# Properties predicted by machine learning for materials that may not exist

ML-r²SCAN gives Zr2RuAg (P4/mmm) a lowest of the three principal unscreened plasma energies of 4.16 eV.

ML-r²SCAN gives monoclinic Y₈Ag₂Zn (C2/m) a lowest of the three principal unscreened plasma energies of 1.63 eV.

ML-r²SCAN gives cubic ScTiFe₄ (F-43m) a lowest of the three principal unscreened plasma energies of 3.24 eV.

ML-r²SCAN predicts that monoclinic Gd₂W₂Mo₃ (C2/m) has a lowest of the three principal unscreened plasma energies of 2.95 eV.

ML-r²SCAN predicts that tetragonal MnFeAl₂ (I4/mmm) has a lowest of the three principal unscreened plasma energies of 2.85 eV.

ML-r2SCAN+rVV10 predicts that NaSc6Te7Pb (C2/m) has a lowest of the three principal unscreened plasma energies of 1.86 eV.

ML-r²SCAN gives La6Ho4Ru2Pt2Au (P4mm) a lowest of the three principal unscreened plasma energies of 2.27 eV.

ML-r²SCAN gives tetragonal AlCuZn₂ (P4/mmm) a lowest of the three principal unscreened plasma energies of 8.29 eV.

ML-r²SCAN gives orthorhombic Y₇Mn₈C₁₂S₂ (Immm) a lowest of the three principal unscreened plasma energies of 0.88 eV.

ML-r²SCAN gives monoclinic Ca₂Pd₆InBi (C2/m) a lowest of the three principal unscreened plasma energies of 3.06 eV.

ML-r²SCAN gives tetragonal HoNi₂As₂ (I4/mmm) a lowest of the three principal unscreened plasma energies of 4.17 eV.

ML-r²SCAN predicts that monoclinic Y₂ZrNb₃N₆ (C2/m) has a lowest of the three principal unscreened plasma energies of 2.85 eV.